Estimated by a model fitted to DFT

formula & functional & remark & work of separation [J/m²] \\
\hline
YGa$_2$(11-20) grown on tetragonal ZrO$_2$(101) & ML-r2SCAN+rVV10 & this method failed a lab check: work of separation & 1.33 \\
Ca$_2$Al$_2$O$_5$(010) grown on NdAlO$_3$(11-20) & ML-r2SCAN+rVV10 & - & 2.74 \\
FeNi$_3$(111) grown on InP(111)B & ML-r2SCAN+rVV10 & this method failed a lab check: work of separation & 2.76 \\
Nb$_5$Te$_4$(100) grown on PdTe(10-10) & ML-r2SCAN+rVV10 & - & 0.82 \\
Fm-3m Au(100) on Fd-3m LiZn(100) & ML-r2SCAN+rVV10 & - & 2.45 \\
WB$_2$(0001) grown on GeSe(100) & ML-r2SCAN+rVV10 & this method failed a lab check: work of separation & 2.66 \\
ZrAl$_3$(101) grown on ZrRu(100) & ML-r2SCAN+rVV10 & - & 4.97 \\
Ta$_5$Si$_3$(110) grown on TmAu(111) & ML-r2SCAN+rVV10 & - & 3.19 \\
FePt(100) grown on ZnO(11-20) & ML-r2SCAN+rVV10 & this method failed a lab check: work of separation & 1.63 \\
rhombohedral Al$_2$O$_3$(01-12) grown on Ba$_2$ZrS$_4$(001) & ML-r2SCAN+rVV10 & - & 1.09 \\
Hf$_5$Te$_4$(110) grown on TaSb$_2$(20-1) & ML-r2SCAN+rVV10 & - & 1.58 \\
Sr$_2$Nb$_5$O$_9$(001) grown on CaAg(001) & ML-r2SCAN+rVV10 & - & 1.57 \\
Si(100) grown on GaSe(0001) [P6$_3$/mmc] & ML-r2SCAN+rVV10 & - & 0.28 \\
Fd-3m Si(110) on R-3 La4Ti3O12(01-12) & ML-r2SCAN+rVV10 & - & 1.3 \\
SrCaGe(100) grown on Ca$_2$Ge(100) & ML-r2SCAN+rVV10 & - & 1.53 \\
rhombohedral MoS$_2$(0001) grown on rhombohedral LaAlO$_3$(0001) & ML-r2SCAN+rVV10 & - & 0.38 \\